# Surrogate-model predictions (not simulated directly)

In1 O8 P2 Y1 [P1] | ML-r2SCAN | energy of formation including the spin-orbit interaction: -2.73 eV atom⁻¹